Ti<sub>2</sub>Ga<sub>3</sub> on β-Ga<sub>2</sub>O<sub>3</sub>(001) / ML-r2SCAN with HSE06 band edges (remark: this method failed a lab check) / electron barrier 0.06 eV
Ni<sub>5</sub>Ga<sub>3</sub> on In<sub>2</sub>AsP(001) / ML-r2SCAN with HSE06 band edges (remark: this method failed a lab check) / electron barrier 0.03 eV
CaAu<sub>5</sub> on ZnO(10-10) / ML-r2SCAN with HSE06 band edges (remark: this method failed a lab check) / electron barrier -0.15 eV
TiIr on 6H-SiC(0001) / ML-r2SCAN with HSE06 band edges (remark: this method failed a lab check) / electron barrier 0.98 eV